Rough figures, taken from calculations and perturbed at random.

Approximate DFT-HSE06 predicts the acceptor level (0/-1) above E_v for beryllium substituting for silicon neighboring germanium substituting for silicon (BeSi–GeSi) in 4H-silicon carbide to be about 0.18 eV.
Q: What is the approximate PBE0 acceptor level (0/-1) above E_v for Hf on Si's site in α-quartz SiO2 (P3221) (remark: at or just beyond a band edge in HSE06)? A: about 8.3 eV.
The approximate PBE0 functional places the double acceptor level (-1/-2) above E_v for boron substituting for silicon neighboring a silicon-on-hafnium antisite defect (BSi–SiHf) in zircon-type hafnium silicate at about 6.09 eV.
[approximate DFT-HSE06] The double donor level (+2/+1) above E_v for lanthanum substituting for hafnium neighboring hydrogen at an interstitial site (La_Hf–H_i) in zircon-type hafnium silicate is 0.54 eV.
The approximate DFT-r2SCAN value of the acceptor level (0/-1) above E_v for silver substituting for zinc (AgZn) in zinc oxide (ZnO) is -0.1 eV.
Turning to lutetium substituting for hafnium neighboring magnesium substituting for hafnium (LuHf–MgHf) in baddeleyite-type hafnium oxide (remark: the host may rearrange around Lu_Hf–Mg_Hf(+1); the host may rearrange around Lu_Hf–Mg_Hf(0)), the approximate PBE0 donor level (+1/0) above E_v amounts to about 0.85 eV.
The approximate DFT-r2SCAN functional places the transition level (-2/-4) above E_v for a zirconium vacancy (VZr) in HZO (HfZrO4) (Pc, No. 7, ordered arrangement of the alloy atoms) (remark: v_Zr can rearrange into a lower defect) at 1.26 eV.
System: boron substituting for carbon neighboring sulfur substituting for carbon (BC–SC) in 4H-silicon carbide; functional: approximate DFT-r2SCAN; donor level (+1/0) above E_v: 2.8 eV.
For a system consisting of germanium substituting for zirconium neighboring titanium substituting for zirconium (GeZr–TiZr) in monoclinic zirconia, the approximate DFT-HSE06 transition level (0/-2) above E_v is 3.83 eV.
The approximate PBE0 double acceptor level (-1/-2) above E_v for nitrogen substituting for oxygen neighboring silicon substituting for hafnium (NO–SiHf) in polar orthorhombic hafnium oxide (Pca21, No. 29) (remark: some electrons of N_O–Si_Hf(-2) may be the host's own) is 5.44 eV.
Approximate PBE0 puts the transition level (+2/0) above E_v for a nitrogen vacancy neighboring hydrogen at an interstitial site (V_N–H_i) in beta-silicon nitride (P63/m, No. 176) (remark: the host may rearrange around v_N–H_i(0)) at 1.94 eV.
